Estimates, from a fitted model

# ML-estimated atomic volume Ω [Å³]; ML-estimated shear modulus [gigapascals]; ML-estimated formation enthalpy per atom [eV/atom]; ML-estimated highest zone-center phonon frequency [cm⁻¹]
NH4V0.2As0.8O3, 9.73, 10.9, -0.90, 2800
Zn3Si2Ru2, 14.07, 74, -0.37, 400
Cu4Sn4Hf3, 18.12, 55, -0.34, 210
SnEu6S8, 25.6, 28.5, -2.12, 280
VPtS3 [P63/mmc, no. 194], 17.96, 24.3, -0.72, 420
Cr2S0.1W0.9O6, 10.28, 111, -2.25, 910
Pd2GdB, 15.76, 42.3, -0.71, 470
Ba2ZnCoO4, 16.32, 36.4, -2.27, 640
H5IN2O4SSi, 12.81, 9.9, -1.00, 3300
NiSrPr2O5, 14.19, 64, -2.98, 720
LiCsSe4, 29.8, 8.6, -0.74, 370
Cs2Ni6S4CuO20 [P21/c, no. 14], 13.08, 33.5, -1.56, 1300
CuV2Nd5S5O7, 16.45, 47.3, -2.75, 690
Co2La2CN, 16.71, 47.5, -0.67, 840
C22Se2Cl9, 16.96, 5.4, 0.12, 1900
GaRb2P2, 30.7, 10.6, -0.57, 390
Sr2MgSO6, 11.55, 72, -2.77, 980
WSr3HO6, 14.09, 37.0, -2.71, 1700
WNb2Ca4O12 [R3m, no. 160], 12.56, 63, -3.06, 930
BaAgAs0.3P2.7O9, 13.95, 27.3, -2.41, 1200
Y0.8Dy0.2Ga3 [Pm-3m, no. 221], 19.25, 40.0, -0.58, 240
MnOsCsO3, 16.86, 26.3, -1.53, 660
sodium orthotitanate, 13.98, 28.0, -2.38, 730
N5H4ClO2, 11.30, 5.9, -0.04, 3500